## Fm-3m LaN(100) on I-42d CuGaS2(110)
ML-r²SCAN+rVV10 results
remark: this method failed a lab check
work of separation (WoS): 1.1 J/m2

## B7Lu9S24(130) surface in C2, no. 5, from the bulk band edges
ML-r²SCAN+rVV10 results
ionization energy: 6.3 eV

## C2/m MgV2O6(201) on I4/mmm CaO2(001)
ML-r²SCAN+rVV10 with HSE06 band edges results
valence band offset of MgV2O6 with respect to CaO2: -2.3 eV

## Ca2O8SrV2 in R-3, no. 148
ML-r2SCAN results
effective mass of a hole (m*_h): 4 m₀